NaCu$_2$H$_3$ (Cmcm) by ML-r2SCAN shifted to the HSE06 gap -> threshold energy for direct absorption of 1 per micrometer 2.7 eV